Machine-learning estimates, not calculations

formula  theory  remark  work of separation [J/m2]
hexagonal molybdenum ditelluride (0001)/hexagonal gallium nitride (10-10) junction  ML-predicted r²SCAN+rVV10  -  0.48
hexagonal AuSn (10-11)/orthorhombic Ba2ZnAs2 (010) junction  ML-predicted r²SCAN+rVV10  this method failed a lab check: work of separation  1.16
monoclinic magnesium metavanadate (10-1)/monoclinic indium germanate (010) junction  ML-predicted r²SCAN+rVV10  -  0.8
hexagonal LaGa2 (0001)/C49 zirconium disilicide (021) junction  ML-predicted r²SCAN+rVV10  -  2.52
monoclinic CuAl (001)/hexagonal terbium (10-11) junction  ML-predicted r²SCAN+rVV10  -  3.07
P4/nmm Ta2Se(001) on Fm-3m NaBr(100)  ML-predicted r²SCAN+rVV10  this method failed a lab check: work of separation  0.28
Im-3m Nb(111) on P6/mmm TaB2(0001)  ML-predicted r²SCAN+rVV10  -  5.62
L12 ThRh3 (100)/cubic rubidium telluride (110) junction  ML-predicted r²SCAN+rVV10  this method failed a lab check: work of separation  1.16
hexagonal palladium silicide (0001)/trigonal zirconium disulfide (0001) junction  ML-predicted r²SCAN+rVV10  this method failed a lab check: work of separation  1.11
AlB2-type ThNi2 (0001)/rhombohedral indium monoselenide (0001) junction  ML-predicted r²SCAN+rVV10  this method failed a lab check: work of separation  2.05
Pnma Sr3SiO(010) on Fm-3m KI(100)  ML-predicted r²SCAN+rVV10  -  0.45
cubic scandium trialuminide (110)/tetragonal barium trisulfide (001) junction  ML-predicted r²SCAN+rVV10  this method failed a lab check: work of separation  2.37
tetragonal silver aluminum selenide (101)/half-Heusler YNiSb (110) junction  ML-predicted r²SCAN+rVV10  -  1.42
hexagonal chromium antimonide (0001)/α2-Ti3Al (10-10) junction  ML-predicted r²SCAN+rVV10  -  3.04
Cmcm ZrGe2(021) on F-43m InP(110)  ML-predicted r²SCAN+rVV10  this method failed a lab check: work of separation  1.06
orthorhombic barium iodide (001)/tetragonal SrAu2O4 (110) junction  ML-predicted r²SCAN+rVV10  -  1.02
cubic rhodium silicide (100)/cubic Laves phase PrPt2 (110) junction  ML-predicted r²SCAN+rVV10  -  3.16
cubic iron (110)/orthorhombic La3TaO7 (110) junction  ML-predicted r²SCAN+rVV10  this method failed a lab check: work of separation  1.17
P-3m1 SrMg2N2(0001) on 4H SiC(0001)A  ML-predicted r²SCAN+rVV10  -  2.86
tetragonal BaHfN2 (001)/cubic copper niobium selenide (100) junction  ML-predicted r²SCAN+rVV10  -  1.31
Pnma Ca2Ge(011) on Immm CsS(101)  ML-predicted r²SCAN+rVV10  -  0.88
Im-3m Na(110) on P-3m1 SiTe2(0001)  ML-predicted r²SCAN+rVV10  -  1.23
Pm-3m AuZn(110) on R-3m Y2C(10-14)  ML-predicted r²SCAN+rVV10  -  2.49
Pm-3m CoAl(110) on P63/mmc YSF(10-10)  ML-predicted r²SCAN+rVV10  this method failed a lab check: work of separation  1.05